monolayer MoSi2N4 on Pt(100) | ML-r2SCAN+rVV10 with HSE06 band edges (remark: this method failed a lab check) | electron barrier 1.31 eV
1L-BiOCl/ZrSiSe | ML-r2SCAN+rVV10 with HSE06 band edges (remark: this method failed a lab check) | electron barrier 0.22 eV
1L-WSSe (S side down)/Rh(111) | ML-r2SCAN+rVV10 with HSE06 band edges (remark: this method failed a lab check) | electron barrier 0.80 eV
1L-TiS<sub>3</sub>/Ru(11-20) | ML-r2SCAN+rVV10 with HSE06 band edges (remark: this method failed a lab check) | electron barrier 0.07 eV
1L-MoSi<sub>2</sub>N<sub>4</sub>/Ir(110) | ML-r2SCAN+rVV10 with HSE06 band edges (remark: this method failed a lab check) | electron barrier 0.28 eV
1L-SnO/Cu(100) | ML-r2SCAN+rVV10 with HSE06 band edges (remark: this method failed a lab check) | electron barrier 1.59 eV
1L-PtTe<sub>2</sub>/Ru(10-10) | ML-r2SCAN+rVV10 with HSE06 band edges (remark: this method failed a lab check) | electron barrier 1.10 eV
1L-PtSe<sub>2</sub>/Ru(0001) | ML-r2SCAN+rVV10 with HSE06 band edges (remark: this method failed a lab check) | electron barrier 1.13 eV